Source of all values: a machine-learned model estimating the named method's output, not calculations or measurements. Some random noise has been added.

ML-HSE06 puts the binding energy (neutral pair relative to its separate neutral parts, positive if bound) for the nearest-neighbour pair of an interstitial F atom and an interstitial Co atom in GaSb at 1.1 eV.
With the ML-HSE06 functional, the pair binding energy (energy of the isolated neutral defects minus that of the neutral pair) for Bi substituting for Hf and an extra Na atom between lattice sites side by side in Hf0.5Zr0.5O2 in hafnia's polar orthorhombic form, with Hf and Zr in alternate (001) planes works out to about 1.7 eV.
ML-HSE06 puts the binding energy (neutral pair relative to its separate neutral parts, positive if bound) for the Hf interstitial in the first coordination shell of the Au interstitial in SiO2 (P3221) at 3.9 eV.
For the defect-defect binding energy for the Ag_Sn substitutional defect immediately neighbouring an interstitial C atom in SnO2 (remark: all defects neutral), the ML-HSE06 value is about 3.7 eV.
Evaluating the pair binding energy (neutral charge states, negative if unbound) for the nearest-neighbour pair of substitutional In on the Si site and Au on the Hf sublattice in HfSiO4 (I41/amd) with ML-HSE06 gives about 0.79 eV.
Note on an added O atom on top of the layer and an adsorbed Ta atom in adjacent positions in the monolayer MoS2 lattice: pairing energy (isolated neutral defects minus neutral pair, positive if bound) with ML-HSE06 is 2.7 eV.
At the ML-HSE06 level, the neutral complex binding energy for a single vanadium atom replacing Cd next to an extra Na atom between lattice sites in zinc-blende CdTe is 0.60 eV.
Q: What is the ML-HSE06 pairwise binding energy for the first-neighbour pair formed by substitutional As on the O site and a vacancy left by a missing O atom in SrTiO3 (I4/mcm) (remark: all defects neutral)? A: about 3.3 eV.
At the ML-HSE06 level, the pairing energy (isolated neutral defects minus neutral pair, positive if bound) for a single C interstitial and one Na atom in place of a host Cd atom on neighbouring sites in zinc-blende CdTe is about 1.2 eV.
The pair binding strength (energy by which the neutral pair lies below its separate neutral constituents) that ML-HSE06 assigns to a pair of adjacent defects in zinc-blende GaP comprising the Ga vacancy and a single W atom replacing Ga is about 0.7 eV.
The ML-HSE06 value of the neutral binding energy (referenced to the two isolated neutral defects, positive if pairing is favoured) for a single Te atom replacing O next to an interstitial Li atom in rutile TiO2 is -0.71 eV.
For a defect pair in La2O3 (P-3m1) with a single Si atom replacing O next to a single Ta interstitial, the defect-pair binding energy (all species neutral, positive for attraction) at the ML-HSE06 level of theory is 3.3 eV.
